README: all listed values are machine-learned estimates of what the stated method would give and should not be cited as calculations or measurements. Some random noise has been added.

For Na on Ti's site next to interstitial O in rutile TiO2 (P42/mnm), the E_b (positive = bound) for neutral pair from neutral constituents at the ML-HSE06 level of theory is 0.70 eV.
The binding energy Eb (neutral defects, energy cost of separating the pair) for the F_i–N_O pair in rutile GeO2, according to ML-HSE06, is 2.7 eV.
With exchange and correlation described by ML-HSE06, the pair binding strength (energy by which the neutral pair lies below its separate neutral constituents) for the first-neighbour pair formed by nitrogen occupying one Se site and an added niobium atom on top of the layer in ML WSe2 is 1.93 eV.
Here the binding energy (positive if they attract) (between neutral defects) for Y on B's site next to interstitial Zr in cubic BAs (F-43m) is given by ML-HSE06 as 1.78 eV.
At the ML-HSE06 level, the pair binding energy (> 0 is attractive) for neutral defects for a complex of interstitial Pd and interstitial vanadium in rhombohedral perovskite LaAlO3 is 1.2 eV.
With ML-HSE06, the binding energy (positive if they attract) (between neutral defects) for the Sc$_{Zn}$-Ti$_{Zn}$ complex in zinc-blende ZnTe is 0.35 eV.
Next is Mg_B–Sb_As in zinc blende boron monoarsenide, where ML-HSE06 puts the E_b (> 0 is attractive) for neutral defects at about 0.3 eV.
Checked the ML-HSE06 association energy for neutral defects (positive = bound) for Ni on In's site next to Se on O's site in bixbyite In2O3 (Ia-3) and got 1.0 eV.
For a system consisting of a defect pair of a vanadium-on-W substitution and a H-on-Se substitution in 2H-WSe2, the ML-HSE06 binding energy (positive if they attract) (between neutral defects) is 0.7 eV.
If ML-HSE06 is used for La on B's site next to interstitial Hf in cubic BAs (F-43m), the resulting binding energy (positive if they attract) (between neutral defects) is 1.0 eV.
ML-HSE06 binding energy (isolated defects minus complex) for neutral pair from neutral constituents for the complex formed by a vanadium interstitial defect and lithium substituting for silicon in 4H-carborundum (No. 186): about 6.4 eV.
Q: What is the ML-HSE06 binding energy (positive if they attract) (between neutral defects) for fluorine in an interstitial position next to a barium atom occupying a boron lattice site (F_i–Ba_B) in cubic BAs (F-43m)? A: 2.2 eV.
Applied to Sb on O's site next to interstitial Fe in wurtzite BeO (P63mc), ML-HSE06 gives the binding energy (positive if they attract) (between neutral defects) as 4.5 eV.
System: a V(N)-Mo(Si) pair in Si₂N₂O (#36); functional: ML-HSE06; complex binding energy for neutral defects (positive means attraction): 3.77 eV.
For a system consisting of W on Al's site next to interstitial Co in α-Al2O3 (R-3c), the ML-HSE06 E$_{bind}$ (> 0 is attractive) for neutral defects is 1.98 eV.
What does ML-HSE06 give for the association energy (energy cost of separating the pair) for neutral defects of the Re–N complex (Re_N–N_i) in orthorhombic Si2N2O (disilicon dinitride oxide) (Cmc2_1, no. 36)? 4.82 eV.
The ML-HSE06 E$_b$ for neutral pair from neutral constituents (> 0 is attractive) for the Li$_{i}$-As$_{N}$ complex in c-BN is about 0.17 eV.
